# A fitted model's guesses for real and hypothetical materials (not calculations)

With ML-PBEsol+U, we obtain for KFeMo2O8 in P-3m1 a static relative permittivity of 9.7.
Calculations on Rb2ZrF6 in P42/n with ML-r2SCAN0 yield a static relative permittivity of 7.1.
Calculations on GeBO3 in P21/c with ML-HSE06 yield a static relative permittivity of 4.91.
With ML-r2SCAN0, we obtain for LiAl2SbO6 in R3 a static relative permittivity of 10.1.
Calculations on InMoO4Cl in Pnma with ML-r2SCAN yield a static relative permittivity of 7.6.
Calculations on Sr2AlAsO6 in Fm-3m with ML-r2SCAN0 yield a static relative permittivity of 14.5.
Calculations on YTi2TaO8 in Immm with ML-PBE0 yield a static relative permittivity of 114.
With ML-r2SCAN, we obtain for Ca3Mg2Mn5Zn5P10 in I4mm a static relative permittivity of 25.7.